Approximate values from a learned model for possibly hypothetical materials (not first-principles results):

AuF6Si (P-1)
functional: ML-r2SCAN and HSE06
electronic contribution to the dielectric constant: 2.41

Na2O4Te (P4_122)
functional: ML-r²SCAN
electronic dielectric permittivity ε_el (r2SCAN meta-GGA): 2.86

ordered Al0.5Ga0.5FeO3 (Cmmm)
functional: ML-r2SCAN+U and HSE06
electronic contribution to the dielectric constant: 4.51

Ba3SiO5 (R3)
functional: ML-r²SCAN
electronic dielectric permittivity ε_el (r2SCAN meta-GGA): 3.34

BaCuO6S2 (C2/c)
functional: ML-HSE
electronic contribution to the dielectric constant: 2.89

CsF2H4N (Pnma)
functional: ML-HSE
electronic contribution to the dielectric constant: 2.12

BiCuTe2O8 (P-1)
functional: ML-r²SCAN
electronic contribution to the dielectric constant: 5.76

ordered SnTe0.5SeS0.5 (C2)
functional: ML-r2SCAN and r2SCAN+rVV10
electronic contribution to the dielectric constant: 7.85

BaGeMg2S4 (Pm)
functional: ML-r²SCAN
electronic dielectric permittivity ε_el (r2SCAN meta-GGA): 5.61

ordered W0.5Mo0.5Te1.5Se0.5 (P3m1)
functional: ML-r2SCAN and r2SCAN+rVV10
electronic contribution to the dielectric constant: 14.6

LaBiGeO6 (P213)
functional: ML-r²SCAN
electronic contribution to the dielectric constant: 4.46

I8In4LaRb (R3)
functional: ML-r2SCAN and r2SCAN+rVV10
electronic contribution to the dielectric constant: 5.23